Machine-learning estimates, not calculations

| compound | theory | remark | work of separation [J/m^2] |
|---|---|---|---|
| Ir(100) [Fm-3m] on a ZrO2(11-1) [P2_1/c] substrate | surrogate r2SCAN+rVV10 | this method failed a lab check: work of separation | 1.64 |
| YZn(110) [Pm-3m] on a Zr3Te(110) [I-4] substrate | surrogate r2SCAN+rVV10 | - | 2.77 |
| Ir(001) on Al-ended Ti3AlC2(0001) (312 MAX structure) | surrogate r2SCAN+rVV10 | this method has passed no lab check, and failed one on pairs that react | 5.71 |
| Zr2Se(010) [Pnnm] on a MnPd(110) [P4/mmm] substrate | surrogate r2SCAN+rVV10 | - | 2.99 |
| P63/mmc AlTi4N3(0001) on Pm-3m NdHg(111) | surrogate r2SCAN+rVV10 | - | 2.75 |
| Sr2Ta2O7(010) [Cmcm] on a GaF3(10-14) [R-3c] substrate | surrogate r2SCAN+rVV10 | - | 0.82 |
| AlInP2(100) [P-4m2] [zincblende (110)] on an YNiBi(110) [F-43m] substrate | surrogate r2SCAN+rVV10 | - | 1.39 |
| NbAs(101) [I4_1md] on an InSb(110) [F-43m] substrate | surrogate r2SCAN+rVV10 | this method failed a lab check: work of separation | 1.43 |